Estimates, from a fitted model

Table. ML-estimated bandgap [eV].
GaB4Al2N7: 5.5
As2O0.05Te2.95: 0.68
S0.95O0.05 (space group P3121): 2.7
Mo3Nd2O12: 3.7
CaSnSeO: 1.9
Ca1.8ClMg0.2N: 3.0
Bi1.32Sb0.68Te2S: 0.30
GdLaO3: 5.6
SbNaS: 1.3
Ce2Se7Br2O17: 3.3
Ag3TiS4: 1.7
Sr1.6Ba0.4Nb2O7: 3.8
Nb4Na2Te4O19: 3.6
Al0.4B0.6Te: 2.0
Sb1.92Sn0.08Te3: 0.32
IrRb2I6: 1.5
BaSm2FeTe5 (space group I4/mcm): 0.34
YTlSe2: 1.5
ZnOTa0.016P0.064: 3.3
BaTi0.71Zr0.29O3: 3.2
Rb2Zn4.7Mg0.3As4: 1.0
Ga0.51In0.49As0.113Sb0.887: 0.36
HoAgGeSe4: 1.7
Ca3HfZr3N22: 3.1